ML estimates for real and hypothetical materials.

[ML-r2SCAN meta-GGA] RaRu(VO4)2 (space group P-3): m_h* = 9.0 mₑ